Rough figures, taken from calculations and perturbed at random

- C [Fd-3m], silicon at a substitutional site neighboring silicon at a substitutional site: approximate DFT-HSE06 Eb for Fermi level in the middle of the gap (energy cost of separating the pair) -2.99 eV
- bixbyite In2O3 [Ia-3], Al on In's site next to Mg on In's site: approximate DFT-HSE06 Eb for (Al_{In}-Mg_{In})^{-1} formed from Al_{In}^{0} + Mg_{In}^{-1} (energy cost of separating the pair) -0.22 eV
- monoclinic HfO2 [P21/c], yttrium dopant on a hafnium site neighboring a tantalum dopant on a hafnium site: approximate DFT-HSE06 Eb for neutral pair from neutral constituents (energy cost of separating the pair) 4.3 eV
- ordered Hf0.5Zr0.5O2 [Pc], hydrogen at an interstitial site neighboring an yttrium dopant on a zirconium site, ordered alloy: approximate DFT-HSE06 Eb for neutral pair from neutral constituents (energy cost of separating the pair) 5.03 eV